Values estimated by a neural network:

Within an ML model of a dielectric-dependent hybrid + SOC, the β-(Al₀.₇₅Ga₀.₂₅)₂O₃/β-Al₁.₂₅In₀.₅Ga₀.₂₅O₃ heterojunction on a (010) β-Al₁.₂₅In₀.₅Ga₀.₂₅O₃ substrate (remark: this method failed a lab check) is found to have a band offset VBM(β-Al₁.₅Ga₀.₅O₃) − VBM(β-Al₁.₂₅In₀.₅Ga₀.₂₅O₃) of 0.02 eV.
the β-(Al₀.₆₂₅Ga₀.₃₇₅)₂O₃/β-Al₀.₇₅In₀.₂₅GaO₃ heterojunction on a (2̄01) β-Al₀.₂₅Ga₁.₇₅O₃ substrate was studied in an ML model of a dielectric-dependent hybrid + SOC (remark: this method failed a lab check), where its band offset VBM(β-Al₁.₂₅Ga₀.₇₅O₃) − VBM(β-Al₀.₇₅In₀.₂₅GaO₃) equals -0.35 eV.